Machine-learning estimates, not calculations

With ML-HSE06, we obtain for an interstitial Zn atom with the O vacancy as its nearest neighbour in wurtzite ZnO a binding energy (positive if they attract) (v_O(+2) + Zn_i(+2) → v_O–Zn_i(+4)) of -1.57 eV.
Calculations on In migration by the vacancy mechanism in Si (Fd-3m) (diamond-cubic, on Si's site, paired with a vacancy of Si, charge +1) with estimated r2SCAN yield a migration enthalpy of 1.72 eV.
Calculations on diffusing N interstitials carrying total charge -1 in HfO2 (monoclinic) with estimated HSE06 yield an energy barrier for diffusion (excluding formation) of 2.04 eV.
Calculations on Lu on Sn's site next to a vacancy of O in cassiterite (SnO2) with estimated HSE06 (remark: shallow levels aren't counted) yield a +2/+1 level, VBM-referenced of 0.08 eV.
Calculations on the Nb_Be-V_O pair in wurtzite BeO (P63mc) with ML-estimated HSE06 (remark: shallow levels aren't counted) yield a -3/-4 level, VBM-referenced of 9.5 eV.
Calculations on the 1NN complex of Ge substituting for C with Si on the C sublattice in 3C-SiC with surrogate HSE06 yield an energy lowering upon pairing, Ge_C(+1) + Si_C(+1) → Ge_C–Si_C(+2) of 0.73 eV.
With ML-r2SCAN, we obtain for interstitial copper diffusion in WS2 (P63/mmc) (bulk 2H, charge 0) a rate-limiting migration barrier of 0.62 eV.
Calculations on the N_O-Re_Hf complex in hafnon (HfSiO4) with ML-HSE06 yield a binding energy (positive if they attract) (N_O(-1) + Re_Hf(0) → N_O–Re_Hf(-1)) of 0.57 eV.
Calculations on the B_Cd-Sn_Cd pair in zinc-blende CdTe with ML-predicted HSE06 (remark: shallow levels aren't counted) yield a ε(+3/+1) referenced to the valence band edge of 0.62 eV.
Calculations on Ge hopping via vacancies in W (Im-3m) (bcc, on W's site, paired with a vacancy of W) with ML-r2SCAN yield a migration barrier of 2.2 eV.
Calculations on Na substituting for In next to a Se atom occupying a P site in zinc-blende InP with surrogate HSE06 (remark: shallow levels aren't counted) yield a thermodynamic 0/-1 level above the valence band of 0.12 eV.
Calculations on the +2 state of interstitially diffusing S in ZrSiO4 (I41/amd) (zircon-type) with estimated r2SCAN yield a kinetic barrier to long-range diffusion of 1.39 eV.
With ML-HSE06, we obtain for the first-neighbour pair formed by a single Be atom replacing Ga and a single Cd atom replacing Ga in monoclinic Ga2O3 a binding energy of the pair in charge state -1 of 0.28 eV.
With estimated HSE06, we obtain for an extra, interstitial Mn atom beside Zr replacing a Ga atom in wurtzite GaN a binding energy for Zr_Ga(+1) + Mn_i(+1) → Zr_Ga–Mn_i(+2) of -0.22 eV.
Calculations on the Mn_Hf-W_Zr pair in HfZrO4 (Pc) (an ordered alloy) with ML-estimated HSE06 yield a binding energy of the pair in charge state -6 of -0.75 eV.
Calculations on W atom at an interstitial site, q = +2 in ZnS (zinc-blende) with ML-r2SCAN yield a migration barrier of 1.14 eV.
With ML-estimated r2SCAN, we obtain for Al_int in the +3 charge state in tetragonal ZrO2 a rate-limiting migration barrier of 2.11 eV.
With ML-estimated HSE06, we obtain for Nb substituting for Ge and As on the Ge sublattice on neighbouring sites in diamond-cubic Ge (Fd-3m) a neutral binding energy of 0.86 eV.
Calculations on I interstitial carrying total charge +1 in Y2O3 (Ia-3) (bixbyite) with estimated HSE06 yield a migration barrier of 1.41 eV.
With surrogate HSE06, we obtain for Na on Al's site next to Si on O's site in α-Al2O3 (R-3c) a binding energy for E_F pinned at mid-gap of 1.08 eV.
With ML-estimated HSE06, we obtain for a nearest-neighbor pair of C in place of one La atom and Be substituting for La in rhombohedral LaAlO3 (R-3c) (remark: shallow levels aren't counted) a transition level above valence band (+4/+3) of 0.15 eV.
With estimated r2SCAN, we obtain for Si interstitial [-2] in ZnTe (F-43m) (zinc-blende) a migration barrier of 0.85 eV.
With ML-HSE06, we obtain for an extra, interstitial cobalt atom next to a germanium atom at an interstitial site in SiGe, ordered as zinc blende (the real alloy is random) a complex binding energy for total charge 0 of 0.71 eV.
With estimated HSE06, we obtain for substitutional Fe on the Al site and a single As atom replacing N on neighbouring sites in wurtzite AlN (P63mc) a charge-neutral pair binding energy of 0.54 eV.
Calculations on Cu occupying one Mo site with O at a site normally held by S as its nearest neighbour in molybdenite (MoS2) (P63/mmc) with estimated HSE06 (remark: shallow levels aren't counted) yield a ε(-1/-2) − E_V of 0.79 eV.
With surrogate HSE06, we obtain for a nearest-neighbor pair of a vacancy on the oxygen site and iron replacing a germanium atom in rutile GeO2 (P42/mnm) (remark: shallow levels aren't counted) a ε(0/-1) referenced to the valence band edge of 3.01 eV.
Calculations on the first-neighbour pair formed by Se occupying one O site and In on the Si sublattice in orthorhombic Si2N2O with ML-predicted HSE06 (remark: shallow levels aren't counted) yield a transition level above valence band (+2/+1) of 0.52 eV.
With surrogate HSE06, we obtain for a Be_Ga substitution paired with a Sr_Ga substitution in zinc-blende GaAs (remark: shallow levels aren't counted) a position of the 0/-1 level above the VBM of 0.26 eV.
Calculations on substitutional Sr on the Ga sublattice next to interstitial F in crystalline InGaZnO4, with Ga and Zn ordered in rows with ML-estimated HSE06 yield a binding energy with pair and constituents neutral of 1.19 eV.
With ML-predicted HSE06, we obtain for an empty Sb lattice site in the first coordination shell of a single F atom replacing Sb in zinc-blende GaSb (remark: shallow levels aren't counted) a thermodynamic +1/-1 level above the valence band of 0.44 eV.
With surrogate HSE06, we obtain for an empty O lattice site and Na substituting for Sc on neighbouring sites in cubic Sc2O3 (Ia-3) a binding energy at E_F = mid-gap of 1.64 eV.
Calculations on F on O moving with a neighbouring V_O [+3] in SiO2 (P3221) (α-quartz) with surrogate r2SCAN yield a hopping barrier for long-range diffusion of 3.4 eV.